ML-r2SCAN+rVV10 predicts that the (0001) surface of Mg2SeI2 (space group P-3c1) has an E_vac − E_VBM of 6.2 eV.
ML-r2SCAN+U predicts that a (1 0 -1)-oriented TiMnFe2O6 surface (space group P21) has an E_vac − E_VBM of 5.5 eV.
ML-r2SCAN gives a (1 1 1)-oriented CrLa2N4 surface (space group Pnma) an E_vac − E_VBM of 3.7 eV.
ML-r2SCAN+rVV10 gives a (10-12)-oriented ZrSrO3 surface (space group P312) an E_vac − E_VBM of 5.6 eV.
ML-r2SCAN predicts that a (1 1 0)-oriented BaC2 surface (space group Pa-3) has an E_vac − E_VBM of 4.4 eV.
ML-r2SCAN+U+rVV10 predicts that the (001) surface of CdCoPuO6 (space group P21/c) has an E_vac − E_VBM of 7.2 eV.
ML-r2SCAN+rVV10 gives a (10-10)-oriented NpBr3 surface (space group P63/m) an E_vac − E_VBM of 6.1 eV.
ML-PBEsol predicts that a (0 0 1)-oriented Tm2Si2N4S surface (space group P21) (remark: 4f levels left out) has an E_vac − E_VBM of 6.0 eV.
ML-r2SCAN predicts that the (001) surface of K2GaAlSe4 (space group C2/c) has an E_vac − E_VBM of 5.1 eV.
ML-r2SCAN+rVV10 predicts that a (10-12)-oriented Ge10Te3Se2S5 surface (space group P3) has an E_vac − E_VBM of 5.0 eV.
ML-r2SCAN gives the (10-1) surface of ZnTa2O6 (space group C2/c) an E_vac − E_VBM of 7.7 eV.
ML-r2SCAN+rVV10 gives a (1 1 0)-oriented Ga2SiS surface (space group I-42d) an E_vac − E_VBM of 5.4 eV.
ML-r2SCAN+U gives a (1 0 1)-oriented Mo2Gd2O9 surface (space group P21/c) an E_vac − E_VBM of 7.5 eV.
ML-r2SCAN+rVV10 gives the (100) surface of ZnGaAlSe4 (space group I-4) an E_vac − E_VBM of 6.1 eV.
ML-r2SCAN+rVV10 gives a (0001)-oriented ReHfRbN4 surface (space group P-3) an E_vac − E_VBM of 4.2 eV.
ML-r2SCAN+D4 predicts that the (201) surface of Ag6Au2Se3S (space group C2) has an E_vac − E_VBM of 5.5 eV.
ML-r2SCAN predicts that a (0001)-oriented NbCsSeO6 surface (space group P312) has an E_vac − E_VBM of 5.1 eV.
ML-r2SCAN+rVV10 predicts that a (0 1 1)-oriented Ba2P2O7 surface (space group Pnma) has an E_vac − E_VBM of 5.0 eV.
ML-r2SCAN predicts that a (1 1 0)-oriented Nb4Ta4PbO21 surface (space group C2/m) has an E_vac − E_VBM of 7.2 eV.
ML-r2SCAN gives a (1 0 0)-oriented SrGe2S5 surface (space group Pbam) an E_vac − E_VBM of 6.1 eV.
ML-r2SCAN+rVV10 predicts that the (001) surface of Y8MgTl8Hg7S24 (space group P-1) has an E_vac − E_VBM of 5.3 eV.
ML-r2SCAN+rVV10 predicts that a (10-10)-oriented SnAg2BaS4 surface (space group P3121) has an E_vac − E_VBM of 5.0 eV.
ML-r2SCAN+rVV10 gives a (1 0 -1)-oriented Sn3Bi2S6 surface (space group C2/m) an E_vac − E_VBM of 4.6 eV.
ML-r2SCAN predicts that a (3 3 1)-oriented LiSr2CN2I3 surface (space group Fd-3m) has an E_vac − E_VBM of 5.7 eV.
ML-r2SCAN+rVV10 gives a (1 1 -1)-oriented CdPb2TeO6 surface (space group C2/c) an E_vac − E_VBM of 5.6 eV.
ML-r2SCAN gives a (1 1 2)-oriented ZnNa2Si3O8 surface (space group P21) an E_vac − E_VBM of 5.9 eV.
ML-r2SCAN+rVV10 gives a (1 0 2)-oriented CaSb2S4 surface (space group Pnma) an E_vac − E_VBM of 5.1 eV.
ML-r2SCAN gives a (1 0 0)-oriented Al2BeC2 surface (space group P-4m2) an E_vac − E_VBM of 4.2 eV.
ML-r2SCAN gives a (11-20)-oriented ZrHg3S2F6 surface (space group P-3m1) an E_vac − E_VBM of 7.4 eV.
ML-r2SCAN+rVV10 predicts that a (0001)-oriented BiLaSbI3 surface (space group P3) has an E_vac − E_VBM of 5.3 eV.
ML-r2SCAN+rVV10 gives the (110) surface of AgGaTe2 (space group I-42d) an E_vac − E_VBM of 5.4 eV.
ML-r2SCAN predicts that a (0 1 1)-oriented HfZn4N4 surface (space group P1) has an E_vac − E_VBM of 4.7 eV.